Machine-learning estimates, not calculations

{"formula": "RbLaO2(10-14) [R-3m]/Ag2BaSnSe4(001) [I222]", "xc": "estimated r2SCAN+rVV10", "work of separation [J/m²]": 0.5}
{"formula": "Fddd TiSi2(001) on R-3m Pt3Te4(0001)", "xc": "estimated r2SCAN+rVV10", "work of separation [J/m²]": 1.1}